Machine-learning estimates for materials that may not exist (not simulated directly)

P63/m Nb3Se4(10-10) on Aea2 Si2CN4(100) by ML-r²SCAN+rVV10 with HSE06 band edges (remark: this method failed a lab check) → n-type Schottky barrier height 3.1 eV
cubic Ra(111)/cubic Ge(100) interface by ML-r²SCAN+rVV10 with HSE06 band edges (remark: this method failed a lab check) → n-type Schottky barrier height 0.6 eV
orthorhombic RuB<sub>2</sub>(110)/orthorhombic BaI<sub>2</sub>(001) interface by ML-r²SCAN+rVV10 with HSE06 band edges (remark: this method failed a lab check) → n-type Schottky barrier height 1.9 eV
cubic Pd(100)/tetragonal Cu<sub>2</sub>CdGeSe<sub>4</sub>(001) interface by ML-r²SCAN+rVV10 with HSE06 band edges (remark: this method failed a lab check) → n-type Schottky barrier height 0.2 eV
Cmcm CaAg(111) on Fm-3m SrSe(100) by ML-r²SCAN+rVV10 with HSE06 band edges (remark: this method failed a lab check) → n-type Schottky barrier height 0.3 eV
orthorhombic YGe<sub>3</sub>(010)/orthorhombic Pb<sub>3</sub>O<sub>4</sub>(100) interface by ML-r²SCAN+rVV10 with HSE06 band edges (remark: this method failed a lab check) → n-type Schottky barrier height 0.0 eV
hexagonal Mg(10-10)/cubic GaP(110) interface by ML-r²SCAN+rVV10 with HSE06 band edges (remark: this method failed a lab check) → n-type Schottky barrier height 1.2 eV
Fm-3m Au(110) on P63/mmc WSe2(0001) by ML-r²SCAN+rVV10 with HSE06 band edges (remark: this method failed a lab check) → n-type Schottky barrier height 0.6 eV
cubic Nb<sub>3</sub>Te(110)/rhombohedral CuAlO<sub>2</sub>(01-12) interface by ML-r²SCAN+rVV10 with HSE06 band edges (remark: this method failed a lab check) → n-type Schottky barrier height 1.3 eV
orthorhombic Ni<sub>3</sub>B(001)/cubic In<sub>2</sub>O<sub>3</sub>(100) interface by ML-r²SCAN+rVV10 with HSE06 band edges (remark: this method failed a lab check) → n-type Schottky barrier height -0.2 eV
Fm-3m Co2FeAl(110) on P-31m PbSb2O6(10-11) by ML-r²SCAN+rVV10 with HSE06 band edges (remark: this method failed a lab check) → n-type Schottky barrier height 0.8 eV
Fm-3m ThN(100) on I-4 ZnIn2Se4(001), fit 2 by ML-r²SCAN+rVV10 with HSE06 band edges (remark: this method failed a lab check) → n-type Schottky barrier height 0.2 eV
Pnma PdSi(011) on Pn-3m Cu2O(110) by ML-r²SCAN+rVV10 with HSE06 band edges (remark: this method failed a lab check) → n-type Schottky barrier height 0.8 eV
cubic TiW(110) [bcc (110)]/orthorhombic ZnAs(001) interface by ML-r²SCAN+rVV10 with HSE06 band edges (remark: this method failed a lab check) → n-type Schottky barrier height 0.7 eV
P63/mmc ZrNi3(10-10) on R-3m RbLaS2(10-14) by ML-r²SCAN+rVV10 with HSE06 band edges (remark: this method failed a lab check) → n-type Schottky barrier height 0.8 eV
P4/mmm FePd(101) on P63/mmc Na3As(10-10) by ML-r²SCAN+rVV10 with HSE06 band edges (remark: this method failed a lab check) → n-type Schottky barrier height -0.2 eV
orthorhombic ZrSi<sub>2</sub>(010)/rhombohedral SmSI(0001) interface by ML-r²SCAN+rVV10 with HSE06 band edges (remark: this method failed a lab check; 4f levels left out) → n-type Schottky barrier height 0.3 eV
P6/mmm NdGa2(0001) on F-43m SiC(110) by ML-r²SCAN+rVV10 with HSE06 band edges (remark: this method failed a lab check; 4f levels left out) → n-type Schottky barrier height 0.7 eV
cubic Mo<sub>3</sub>Si(110)/HfO<sub>2</sub>(110) [Pca2<sub>1</sub>] interface by ML-r²SCAN+rVV10 with HSE06 band edges (remark: this method failed a lab check) → n-type Schottky barrier height 1.9 eV
hexagonal ZrNi<sub>3</sub>(10-11)/cubic BAs(110) interface by ML-r²SCAN+rVV10 with HSE06 band edges (remark: this method failed a lab check) → n-type Schottky barrier height 1.3 eV
Fm-3m YSb(100) on P-43m Cu3VS4(110) by ML-r²SCAN+rVV10 with HSE06 band edges (remark: this method failed a lab check) → n-type Schottky barrier height 0.8 eV
monoclinic MoO<sub>2</sub>(010)/orthorhombic Ag<sub>2</sub>GeO<sub>3</sub>(011) interface by ML-r²SCAN+rVV10 with HSE06 band edges (remark: this method failed a lab check) → n-type Schottky barrier height 0.0 eV
tetragonal MoO<sub>2</sub>(101)/orthorhombic BaSiO<sub>3</sub>(001) interface by ML-r²SCAN+rVV10 with HSE06 band edges (remark: this method failed a lab check) → n-type Schottky barrier height 1.5 eV
tetragonal MoO<sub>2</sub>(100)/cubic Lu<sub>2</sub>O<sub>3</sub>(110) interface by ML-r²SCAN+rVV10 with HSE06 band edges (remark: this method failed a lab check) → n-type Schottky barrier height 2.9 eV
TaN(10-10) [P-6m2]/hexagonal BaAgP(10-10) interface by ML-r²SCAN+rVV10 with HSE06 band edges (remark: this method failed a lab check) → n-type Schottky barrier height 0.8 eV
hexagonal ThNi<sub>2</sub>(10-10)/hexagonal BaAgSb(0001) interface, fit 2 by ML-r²SCAN+rVV10 with HSE06 band edges (remark: this method failed a lab check) → n-type Schottky barrier height 0.7 eV
rhombohedral Bi(0001)/cubic SrCl<sub>2</sub>(111) interface by ML-r²SCAN+rVV10 with HSE06 band edges (remark: this method failed a lab check) → n-type Schottky barrier height 2.6 eV
tetragonal YSi<sub>2</sub>(103)/rhombohedral SrZrN<sub>2</sub>(10-14) interface by ML-r²SCAN+rVV10 with HSE06 band edges (remark: this method failed a lab check) → n-type Schottky barrier height -0.2 eV
cubic TiN(100)/rhombohedral CuAlO<sub>2</sub>(01-12) interface by ML-r²SCAN+rVV10 with HSE06 band edges (remark: this method failed a lab check) → n-type Schottky barrier height 0.9 eV
Fm-3m TiC(100) on R-3 BaSnF6(11-20) by ML-r²SCAN+rVV10 with HSE06 band edges (remark: this method failed a lab check) → n-type Schottky barrier height 1.1 eV
Fm-3m Au(100) on Fm-3m CaO(100) by ML-r²SCAN+rVV10 with HSE06 band edges (remark: this method failed a lab check) → n-type Schottky barrier height 3.4 eV
P63/mmc Nb2AlC(0001) on P4/nmm LaOF(100), fit 2 by ML-r²SCAN+rVV10 with HSE06 band edges (remark: this method failed a lab check) → n-type Schottky barrier height 2.2 eV